{"compound": "gallium aluminum phosphide (GaAl4P5)", "space_group": "Cmc21", "method": "ML-r2SCAN", "ε_∞ (r2SCAN)": 7.8}
{"compound": "zirconium yttrium oxide (ZrYO4)", "space_group": "Cm", "method": "ML-HSE06", "high-frequency dielectric constant": 4.0}
{"compound": "GeO(SO4)", "space_group": "C2/c", "method": "ML-HSE06", "high-frequency dielectric constant": 2.9}
{"compound": "thorium phosphide (Th3P4)", "space_group": "I-43d", "method": "ML-HSE06", "high-frequency dielectric constant": 18}